Surrogate-model predictions.

- Sr7Ni2MoO12 in R3m: ML-r2SCAN+U mh* (DOS) 11 m_0
- K2NbBr4F2 in C2/m, No. 12: ML-r2SCAN+rVV10 mh* (DOS) 16 m_0
- MgF2 in P63/mmc: ML-r²SCAN mh* (DOS) 7 m_0
- LiHgSBr in Pmma, No. 51: ML-r2SCAN+rVV10 mh* (DOS) 2.8 m_0
- TlSrI3 in P2_1/m, No. 11: ML-r2SCAN+rVV10 mh* (DOS) 2.6 m_0
- Lu5Tc2O12 in C2/m: ML-r²SCAN mh* (DOS) 7 m_0
- CeH2CAs2O6 in C2/m, No. 12: ML-r2SCAN+U mh* (DOS) 5 m_0
- InGaCr2O6 in R3: ML-r2SCAN+U mh* (DOS) 7 m_0
- Ba3LuSb9O18 in P6_3/m, No. 176: ML-r²SCAN mh* (DOS) 3.8 m_0
- Sb2MnFeO6 in R3, No. 146: ML-r2SCAN+U mh* (DOS) 8 m_0
- RbLi(NO3)2 in Pc, No. 7: ML-r²SCAN mh* (DOS) 17 m_0
- LiFeGeO4 in Pc, No. 7: ML-r2SCAN+U mh* (DOS) 11 m_0
- Cu2BaGeSe4 in C2, No. 5: ML-r²SCAN mh* (DOS) 0.9 m_0
- N9H10O2 in P2/m, No. 10: ML-r2SCAN+rVV10 mh* (DOS) 9 m_0
- Sn3As2Se2O4 in R-3m: ML-r2SCAN+rVV10 mh* (DOS) 0.8 m_0
- Na3USi2Se6 in C2/m, No. 12: ML-r2SCAN+rVV10 mh* (DOS) 7 m_0